Estimates from a network trained on simulations:

[ML-HSE06 on a learned potential's paths] InN (F-43m), N migration by the vacancy mechanism, charge: -3, path: the easiest: migration energy = 1.97 eV
[ML-r2SCAN on a learned potential's paths] Lu3BC3 (Cmcm, orthorhombic), B diffusing interstitially, path: the easiest: migration energy = 1.07 eV
[ML-HSE06 on a learned potential's paths] BeZnSe2 (R3m), Zn migration by the interstitial mechanism, charge: 2, path: the easiest: migration energy = 0.42 eV
[ML-r2SCAN on a learned potential's paths] Al2AuAg (P21/m), Al migration by the vacancy mechanism, path: the easiest: migration energy = 0.81 eV
[ML-r2SCAN on a learned potential's paths] ScTiPd6 (C2/m, monoclinic), Pd diffusing interstitially, path: the easiest: migration energy = 0.27 eV
[ML-r2SCAN on a learned potential's paths] Hf3W2NiCu3 (I-4, tetragonal), vacancy-mediated Hf self-diffusion, path: the easiest: migration energy = 1.66 eV
[ML-HSE06 on a learned potential's paths] Mn2HfO4 (P4122, tetragonal), vacancy-mediated O self-diffusion, ion charge: -2, path: the easiest: migration energy = 0.79 eV
[ML-HSE06 on a learned potential's paths] Cu2(AsO4)F (C2/c, monoclinic), vacancy-mediated Cu self-diffusion, ion charge: 2, path: the easiest: migration energy = 0.98 eV
[ML-r2SCAN on a learned potential's paths] Ba4SiP4 (P-421c, tetragonal), Si diffusing interstitially, ion charge: 2, path: the easiest: migration energy = 0.90 eV
[ML-HSE06 on a learned potential's paths] pyrochlore Y2Mn2O7, O diffusing interstitially, path: the easiest: migration energy = 1.21 eV
[ML-r2SCAN on a learned potential's paths] Ga2Al3 (P-3m1, trigonal), Al diffusing interstitially, path: the easiest: migration energy = 0.23 eV
[ML-r2SCAN on a learned potential's paths] InP (F-43m, cubic), vacancy-mediated P self-diffusion, ion charge: -3, path: the easiest: migration energy = 1.77 eV
[ML-r2SCAN on a learned potential's paths] Mg6Mn3Al3Co2Cu4 (P4mm), Mn migration by the vacancy mechanism, path: the easiest: migration energy = 1.06 eV
[ML-r2SCAN on a learned potential's paths] Sn3TeS2 (P-3m1, trigonal), vacancy-mediated S self-diffusion, path: the easiest: migration energy = 1.05 eV
[ML-r2SCAN+rVV10 on a learned potential's paths] Bi2MoO5 (P1, triclinic), O diffusing interstitially, path: the easiest: migration energy = 0.86 eV
[ML-HSE06 on a learned potential's paths] Zn4InGaS7 (C2/m, monoclinic), vacancy-mediated Zn self-diffusion, ion charge: 2, path: the easiest: migration energy = 1.11 eV
[ML-r2SCAN on a learned potential's paths] AgZnAsO4 (I-4), O migration by the vacancy mechanism, charge: -2, path: the easiest: migration energy = 0.67 eV
[ML-r2SCAN on a learned potential's paths] AgAuS (Pnma, orthorhombic), Ag diffusing interstitially, ion charge: 1, path: the easiest: migration energy = 0.12 eV
[ML-r2SCAN on a learned potential's paths] BeTe (F-43m, cubic), vacancy-mediated Be self-diffusion, ion charge: 2, path: the easiest: migration energy = 1.70 eV
[ML-r2SCAN+rVV10 on a learned potential's paths] Nb6InBi (Pm-3, cubic), Nb diffusing interstitially, path: the easiest: migration energy = 0.28 eV
[ML-HSE06 on a learned potential's paths] ZnSiN2 (Pna21, orthorhombic), Zn diffusing interstitially, ion charge: 2, path: the easiest: migration energy = 0.25 eV
[ML-r2SCAN+U on a learned potential's paths] GdFeTeO6 (C2/c, monoclinic), vacancy-mediated Gd self-diffusion, ion charge: 3, path: the easiest: migration energy = 3.06 eV
[ML-r2SCAN+rVV10 on a learned potential's paths] orthorhombic antiperovskite Ba3GeO, Ba diffusing interstitially, ion charge: 2, path: the easiest: migration energy = 0.05 eV
[ML-HSE06 on a learned potential's paths] Sr2Nb2TeO10 (Pbca, orthorhombic), vacancy-mediated Sr self-diffusion, ion charge: 2, path: the easiest: migration energy = 1.61 eV
[ML-r2SCAN on a learned potential's paths] Ba3Sn2O7 (Cmcm, orthorhombic), O diffusing interstitially, path: the easiest: migration energy = 1.23 eV
[ML-r2SCAN on a learned potential's paths] Ca17Ti17NiSnS34N2 (P4mm, tetragonal), vacancy-mediated Ca self-diffusion, path: the easiest: migration energy = 1.31 eV
[ML-HSE06 on a learned potential's paths] Sr2BeZrS5 (Cmc21, orthorhombic), vacancy-mediated S self-diffusion, ion charge: -2, path: the easiest: migration energy = 0.99 eV
[ML-HSE06 on a learned potential's paths] CaHgTi2O6 (P42212, tetragonal), Ca diffusing interstitially, ion charge: 2, path: the easiest: migration energy = 0.61 eV
[ML-r2SCAN+rVV10 on a learned potential's paths] GeAs2Se4 (R-3m, rhombohedral), vacancy-mediated Ge self-diffusion, ion charge: 2, path: the easiest: migration energy = 1.37 eV
[ML-r2SCAN+U on a learned potential's paths] Sr2InAlO5 (P21/c, monoclinic), vacancy-mediated O self-diffusion, ion charge: -2, path: the easiest: migration energy = 0.62 eV
[ML-HSE06 on a learned potential's paths] Ge2O3 (R-3, rhombohedral), O diffusing interstitially, ion charge: 1, path: the easiest: migration energy = 0.93 eV
[ML-HSE06 on a learned potential's paths] SnTe (Pnma, orthorhombic), Sn diffusing interstitially, ion charge: 2, path: the easiest: migration energy = 0.15 eV